Machine-learning estimates, not calculations

Crystal & Space group & System & Functional & Remark & Result \\
\hline
monoclinic HfO2 & - & yttrium substituting for hafnium beside a sulfur atom occupying an oxygen site & ML-HSE06 & shallow levels aren't counted & -1/-2 ionization level above the VBM 5.67 eV \\
ZrSiO4 & I41/amd & F on O's site next to Li on Zr's site & ML-estimated HSE06 & shallow levels aren't counted & E(+2/+1) − E_VBM 0.06 eV \\
hexagonal GaN & - & Al at a site normally held by Ga directly beside a single O interstitial & estimated HSE06 & shallow levels aren't counted & +1/0 ionization level above the VBM 0.35 eV \\
2H-WS2 & P63/mmc & Li_W-Mo_W complex & estimated HSE06 & shallow levels aren't counted & transition level above valence band (-1/-2) 0.71 eV \\
bulk 2H-MoS2 & - & complex of substitutional O on the S site and Ba at a site normally held by Mo at nearest-neighbour separation & ML-HSE06 & shallow levels aren't counted & thermodynamic -1/-2 level above the valence band 0.81 eV \\
hafnon, HfSiO4 & - & lanthanum at a hafnium site next to a Ta_Hf substitution & ML-estimated HSE06 & shallow levels aren't counted & transition level above valence band (-2/-4) 6.87 eV \\
α-quartz SiO2 & - & Te-on-O substitution adjacent to the Hf-on-Si substitution & ML-HSE06 & shallow levels aren't counted & -1/-2 level, VBM-referenced 7.52 eV \\
beta-Ga2O3 & C2/m & Si_O substitution next to a Co_i interstitial & ML-predicted HSE06 & shallow levels aren't counted & thermodynamic +2/+1 level above the valence band 2.45 eV \\
cubic diamond (C) & - & nearest-neighbor pair of a missing C atom and Te replacing a C atom & surrogate HSE06 & shallow levels aren't counted & E(-1/-2) − E_VBM 4.71 eV \\
A-La$_{2}$O$_{3}$ & - & complex formed by carbon on the oxygen site and the vanadium interstitial & estimated HSE06 & shallow levels aren't counted & ε(+7/+8) − E$_{v}$ 2.09 eV \\
B3 AlAs & - & complex of one Ba atom in place of a host Al atom and Ni at an interstitial site at nearest-neighbour separation & ML-estimated HSE06 & shallow levels aren't counted & +1/0 ionization level above the VBM 0.69 eV \\
corundum (Al2O3) & - & Na at a site normally held by Al in the first coordination shell of the B-on-Al substitution & estimated HSE06 & shallow levels aren't counted & ε(+2/+1) referenced to the valence band edge 0.37 eV \\